Values estimated by a neural network for materials that may not exist (not first-principles results):

1. monoclinic Mn<sub>8</sub>Ga<sub>4</sub>CN<sub>3</sub> (C2/m): ML-r2SCAN meta-GGA largest local spin moment inside an integration sphere 3.12 μB
2. tetragonal Na<sub>3</sub>Ni<sub>2</sub>Cl<sub>7</sub> (I4/mmm): ML-r²SCAN+U+rVV10 largest local spin moment inside an integration sphere 1.67 μB
3. rhombohedral Ni<sub>2</sub>Sn<sub>3</sub>Rh<sub>3</sub>S<sub>5</sub> (R-3m): ML-r2SCAN meta-GGA largest local spin moment inside an integration sphere 0.42 μB
4. monoclinic In<sub>4</sub>Re<sub>3</sub>I<sub>12</sub> (Cm): ML-r²SCAN+U+rVV10 largest local spin moment inside an integration sphere 1.14 μB